Q: What does ML-r2SCAN meta-GGA give for Ca2Ge3O8 (C2/m)?
A: The sub-bandgap reflectance is 0.087.

Q: What does ML-r²SCAN+rVV10 shifted to the HSE06 gap give for SbAlSe3 (R-3)?
A: The index of refraction at 589 nm for light polarized perpendicular to the c-axis is 4.08.

Q: What does ML-r²SCAN+rVV10 give for cubic YB12(100) on top of tetragonal NbRu(101)?
A: The contact potential difference (CPD) is 0.58 eV.

Q: What does ML-r2SCAN meta-GGA give for Rh3Pt3Ir8CoV (Cmm2)?
A: The density of states at the Fermi energy is 0.91 per eV per atom.